{"compound": "Pnnm CuSe2(101) on P21/c Sc2GeO5(010)", "method": "ML-r2SCAN+rVV10 with HSE06 band edges", "remark": "this method failed a lab check", "electron Schottky barrier [eV]": 2.88}
{"compound": "Fm-3m Al(111) on Fm-3m CaS(100)", "method": "ML-r2SCAN+rVV10 with HSE06 band edges", "remark": "this method failed a lab check", "electron Schottky barrier [eV]": 0.93}